Machine-learning estimates, not calculations

SnO(001)/AlP(110) by ML-estimated r2SCAN+rVV10 → work of separation 0.55 J/m^2
LaCuO2(01-12)/monoclinic BiVO4(110) by ML-estimated r2SCAN+rVV10 → work of separation 1.01 J/m^2
Pa-3 MgTe2(100) on Fm-3m YN(100) by ML-estimated r2SCAN+rVV10 → work of separation 0.58 J/m^2
I41/amd Sn(101) on P6/mmm NbB2(10-11) by ML-estimated r2SCAN+rVV10 → work of separation 1.68 J/m^2
LuS(100)/Zr3Ge(100) by ML-estimated r2SCAN+rVV10 → work of separation 2.35 J/m^2
P4/mcc TaTe4(100) on Pnnm CaBr2(010) by ML-estimated r2SCAN+rVV10 (remark: this method failed a lab check: work of separation) → work of separation 0.18 J/m^2
Pm-3m YbHg(100) on I-42d CuAlS2(101) by ML-estimated r2SCAN+rVV10 (remark: this method failed a lab check: work of separation) → work of separation 1.83 J/m^2
P4/mmm NbIr(110) on Cmcm ZrSi(001) by ML-estimated r2SCAN+rVV10 → work of separation 3.81 J/m^2
Ta2N(10-10)/KrF2(101) by ML-estimated r2SCAN+rVV10 (remark: this method failed a lab check: work of separation) → work of separation 6.97 J/m^2
VB(010)/Co2MnGa(110) by ML-estimated r2SCAN+rVV10 → work of separation 5.04 J/m^2
BaPd(010)/Li(100) by ML-estimated r2SCAN+rVV10 → work of separation 0.66 J/m^2
CuPd(110) deposited on O-terminated PdCoO2(0001) by ML-estimated r2SCAN+rVV10 (remark: this method has passed no lab check, and failed one on pairs that react) → work of separation 2.92 J/m^2
NaAlF4(010)/Bi4Si3O12(110) by ML-estimated r2SCAN+rVV10 → work of separation 0.5 J/m^2
tetragonal MoO2(001)/SrCaSn(100) by ML-estimated r2SCAN+rVV10 (remark: this method failed a lab check: work of separation) → work of separation 1.74 J/m^2
P63/mmc Ti2GaC(10-10) on I-42d AgGaTe2(101) by ML-estimated r2SCAN+rVV10 (remark: this method failed a lab check: work of separation) → work of separation 1.14 J/m^2
P63/mmc Co(10-10) on R-3m Pt3Te4(0001) by ML-estimated r2SCAN+rVV10 → work of separation 1.67 J/m^2
PtSe2(0001)/tetragonal PbTiO3(100) by ML-estimated r2SCAN+rVV10 (remark: this method failed a lab check: work of separation) → work of separation 0.41 J/m^2
ZrGe(001)/NbB(010) by ML-estimated r2SCAN+rVV10 → work of separation 3.78 J/m^2
NbB2(10-11)/KLaS2(0001) by ML-estimated r2SCAN+rVV10 (remark: this method failed a lab check: work of separation) → work of separation 0.37 J/m^2
Pm-3m VIr3(111) on Fm-3m NbC(100) by ML-estimated r2SCAN+rVV10 → work of separation 3.21 J/m^2
P63/mmc Re(0001) on P63/mmc WSe2(0001) by ML-estimated r2SCAN+rVV10 (remark: this method failed a lab check: work of separation) → work of separation 1.07 J/m^2
RbTbSe2(0001)/HfS2(0001) by ML-estimated r2SCAN+rVV10 → work of separation 0.33 J/m^2
P6/mmm TaB2(10-12) on I-42d CdGeAs2(101) by ML-estimated r2SCAN+rVV10 (remark: this method failed a lab check: work of separation) → work of separation 2.02 J/m^2
Bi(01-12)/InGaO3(10-12) by ML-estimated r2SCAN+rVV10 (remark: this method failed a lab check: work of separation) → work of separation 0.89 J/m^2
ScSe(100)/LaMg2(100) by ML-estimated r2SCAN+rVV10 → work of separation 1.04 J/m^2
NbGe2(10-10)/VH2(111) by ML-estimated r2SCAN+rVV10 → work of separation 2.13 J/m^2
Cu2GeTe3(010)/RbTmO2(0001) by ML-estimated r2SCAN+rVV10 (remark: this method failed a lab check: work of separation) → work of separation 0.34 J/m^2
InSb(110)/Rb2S3(110) by ML-estimated r2SCAN+rVV10 → work of separation 0.31 J/m^2
I4/mmm WSi2(001) on Fm-3m YB12(100) by ML-estimated r2SCAN+rVV10 → work of separation 3.21 J/m^2
Ti2N(210)/PtCoO2(01-12) by ML-estimated r2SCAN+rVV10 → work of separation 3.97 J/m^2
Pd(100)/Si(100) by ML-estimated r2SCAN+rVV10 (remark: this method failed a lab check: work of separation) → work of separation 5.23 J/m^2
NbTe4(110)/NiAl(110) by ML-estimated r2SCAN+rVV10 → work of separation 0.94 J/m^2